Estimated by a model fitted to DFT

crystal & system & method & remark & thermodynamic charge transition level (-2/-3) from the valence band [eV] \\
\hline
monoclinic HfO2 & Al_Hf-B_Hf pair & ML-estimated HSE06 & shallow levels aren't counted & 5.53 \\